Calculated results with some random noise added

The B_Ge-C_Si pair in SiGe, ordered as zinc blende (the real alloy is random) was studied in approximate HSE06 (remark: B_Ge–C_Si(-1) can rearrange into a lower defect; C_Si(0) can rearrange into a lower defect), where its neutral-state association energy equals -0.67 eV.
Within approximate HSE06, N substituting for Ge next to N in place of one Ge atom in germanium is found to have a binding energy (positive if they attract) (N_Ge(0) + N_Ge(0) → N_Ge–N_Ge(0)) of 2.14 eV.
Within approximate HSE06, interstitial O next to interstitial O in α-Al2O3 is found to have a charge-conserving binding energy for O_i(-2) + O_i(0) → O_i–O_i(-2) of 0.53 eV.
Within approximate HSE06, Sn on Si's site next to interstitial O in α-quartz SiO2 [P3221] (remark: the host may rearrange around Sn_Si–O_i(-1)) is found to have a binding energy (Fermi level at mid-gap) of -0.04 eV.
Al on Ge's site next to Sb on Ge's site in rutile GeO2 was studied in approximate HSE06, where its binding energy (Fermi level at the conduction band's bottom) equals 0.6 eV.
Within approximate HSE06, the Sn_In-W_In complex in InGaZnO4 [P2/m] (an ordered alloy) is found to have an energy lowering upon pairing, Sn_In(+1) + W_In(+1) → Sn_In–W_In(+2) of -0.21 eV.
Within approximate HSE06, a Cd atom occupying a Ga site paired with Zn replacing a Ga atom in cubic GaP is found to have a binding energy (positive if they attract) (between neutral defects) of 0.53 eV.
Within approximate HSE06, scandium on the hafnium site next to tungsten substituting for hafnium in monoclinic HfO2 is found to have a fixed-charge binding energy for Sc_Hf(-1) + W_Hf(-1) → Sc_Hf–W_Hf(-2) of -0.11 eV.
Within approximate HSE06, C on Si's site next to interstitial C in silicon is found to have a complex binding energy with E_F at mid-gap of 1.65 eV.
A nearest-neighbor pair of substitutional Y on the Zr sublattice and a Si_Zr substitution in monoclinic ZrO2 was studied in approximate HSE06, where its defect-pair binding energy for Si_Zr(0) + Y_Zr(-1) → Si_Zr–Y_Zr(-1) equals 0.42 eV.
The V_S-V_S pair in zinc-blende ZnS was studied in approximate HSE06, where its pair binding energy (v_S(0) + v_S(0) → v_S–v_S(0)) equals -0.19 eV.
Within approximate HSE06, a vacancy on the Mg sublattice as a nearest neighbour of the Sc-on-Mg substitution in periclase (MgO) is found to have a pair binding energy for a Fermi level at the valence band's top of 0.25 eV.